Machine-learning estimates, not calculations

| formula | symmetry | system | functional | complex binding energy (positive if bound) for n-type limit, E_F = E_c [eV] |
|---|---|---|---|---|
| polar orthorhombic HfO2 | No. 29 | pair made of niobium replacing hafnium and phosphorus replacing oxygen | surrogate hybrid DFT (HSE06) | 0.09 |